Machine-learning estimates, not calculations

silicon, nearest-neighbor pair of substitutional manganese on the silicon sublattice and aluminum on the silicon site | estimated HSE06 | binding energy of the complex formed via Al_Si(-1) + Mn_Si(+1) → Al_Si–Mn_Si(0): 0.81 eV
sinoite (Si2N2O), Hf on Si's site next to interstitial C | ML-HSE06 | energy gain upon Hf_Si(0) + C_i(-2) → Hf_Si–C_i(-2): 1.3 eV
alpha-Al2O3, Ba_Al substitutional defect next to the K interstitial | ML-HSE06 | energy lowering upon pairing, Ba_Al(-1) + K_i(+1) → Ba_Al–K_i(0): 0.76 eV
zinc-blende InP, complex of Be replacing an In atom and Ga in place of one P atom | surrogate HSE06 | reaction energy gain for Be_In(-1) + Ga_P(+4) → Be_In–Ga_P(+3): 1.99 eV
diamond-cubic Ge (space group Fd-3m), Nb occupying one Ge site immediately neighbouring the B-on-Ge substitution | ML-estimated HSE06 | pair binding energy (B_Ge(-1) + Nb_Ge(+1) → B_Ge–Nb_Ge(0)): 0.37 eV
zinc-blende ZnTe, interstitial Ni atom and Al occupying one Zn site on neighbouring sites | ML-estimated HSE06 | binding energy of the complex formed via Al_Zn(+1) + Ni_i(0) → Al_Zn–Ni_i(+1): 0.12 eV
4H-SiC, complex of a Be_Si substitution and interstitial lithium | ML-HSE06 | binding energy when E_F lies at the valence band's top: 1.11 eV
bixbyite In2O3 (space group Ia-3), 1NN complex of substitutional Ca on the In site with one F atom in an interstitial position | ML-estimated HSE06 | E_B (neutral): 0.84 eV
HfZrO4 (space group Pc), Mg on the Hf sublattice and Lu substituting for Zr side by side, an ordered alloy | surrogate HSE06 | stabilization energy of the pair in Lu_Zr(-1) + Mg_Hf(0) → Lu_Zr–Mg_Hf(-1): 0.67 eV
zinc-blende GaAs (space group F-43m), complex of a vacant arsenic site and an extra, interstitial lithium atom | estimated HSE06 | fixed-charge binding energy for v_As(-1) + Li_i(+1) + 2 e⁻ → v_As–Li_i(-2): 0.98 eV
zinc-blende SiGe, complex of substitutional ruthenium on the germanium sublattice and a fluorine atom at an interstitial site, an ordered alloy | ML-predicted HSE06 | charge-neutral pair binding energy: 1.49 eV
rhombohedral LaAlO3 (space group R-3c), Ga on the La sublattice immediately neighbouring one F atom in place of a host O atom | estimated HSE06 | fixed-charge binding energy for F_O(+1) + Ga_La(0) → F_O–Ga_La(+1): 0.32 eV
hafnon, HfSiO4, nearest-neighbour configuration of one Ba atom in place of a host Si atom and Ag on the Si sublattice | estimated HSE06 | binding energy (Fermi level at mid-gap): -1.15 eV
monoclinic HfO2, Li on Hf's site next to Y on Hf's site | ML-predicted HSE06 | binding energy (positive if they attract) (Li_Hf(+1) + Y_Hf(0) → Li_Hf–Y_Hf(+1)): 0.97 eV
beta-Ga2O3, complex of Ti occupying one Ga site and the F interstitial at nearest-neighbour separation | surrogate HSE06 | complex binding energy, Ti_Ga(+1) + F_i(0) → Ti_Ga–F_i(+1): 0.25 eV
bulk hexagonal BN, interstitial Li beside As replacing a B atom | ML-HSE06 | binding energy associated with As_B(0) + Li_i(-1) → As_B–Li_i(-1): 3.31 eV
2H-WS2 (space group P63/mmc), nearest-neighbor pair of a V_S vacancy and zirconium replacing a tungsten atom | ML-estimated HSE06 | fixed-charge binding energy (q = -1): 0.44 eV
zinc-blende GaP, substitutional In on the Ga site and substitutional Nb on the Ga site on neighbouring sites | ML-predicted HSE06 | binding energy of the pair in charge state +2: 0.04 eV
alpha-quartz GeO2 (space group P3121), Be-on-Ge substitution paired with the Si-on-O substitution at nearest-neighbour distance | ML-predicted HSE06 | complex binding energy with E_F at mid-gap: 5.06 eV
hexagonal La2O3 (space group P-3m1), substitutional Se on the O site directly beside a vacancy left by a missing O atom | ML-estimated HSE06 | neutral-state association energy: 0.4 eV
bixbyite Sc2O3, Zr occupying one Sc site and B at a site normally held by Sc side by side | ML-predicted HSE06 | binding energy (positive if they attract) (B_Sc(+1) + Zr_Sc(+1) → B_Sc–Zr_Sc(+2)): 0.05 eV
monoclinic ZrO2, F_O-W_Zr complex | surrogate HSE06 | neutral binding energy: 0.59 eV
ZrSiO4 (space group I41/amd), P on O's site next to interstitial vanadium (V, which isn't a vacancy) | estimated hybrid DFT (HSE06) | E_bind (P_O′ + vanadium_i^{•} → (P_O–vanadium_i)^{×}, positive = bound): 1.32 eV
bulk 2H-MoS2, substitutional Mg on the Mo sublattice paired with Y in place of one Mo atom | ML-HSE06 | binding energy (positive if they attract) (between neutral defects): 1.12 eV
cubic Y2O3, Sb occupying one Y site paired with the C interstitial at nearest-neighbour distance | estimated HSE06 | energy lowering upon pairing, Sb_Y(+2) + C_i(+4) → Sb_Y–C_i(+6): -1.98 eV
crystalline InGaZnO4, with Ga and Zn ordered in rows, Zr_Ga-V_Ga pair | estimated HSE06 | reaction energy gain for Zr_Ga(+1) + v_Ga(-2) → Zr_Ga–v_Ga(-1): 1.35 eV
wurtzite AlN, B_Al-Mn_Al pair | ML-HSE06 | charge-neutral pair binding energy: 0.26 eV
wurtzite GaN (space group P63mc), nearest-neighbour configuration of Br occupying one N site and substitutional Sc on the Ga site | surrogate HSE06 | complex binding energy for total charge 0: 0.25 eV
wurtzite ZnO (space group P63mc), nearest-neighbour pair of one Re atom in place of a host Zn atom and K on the Zn sublattice | ML-estimated HSE06 | binding energy for all-neutral constituents: 3.09 eV
β-Si3N4, Sc_Si-H_i pair | ML-predicted HSE06 | binding energy (positive if they attract) (Fermi level at mid-gap): 1.23 eV
diamond, Bi at a C site next to Sn substituting for C | ML-estimated HSE06 | binding energy (Fermi level at the conduction band's bottom): -0.76 eV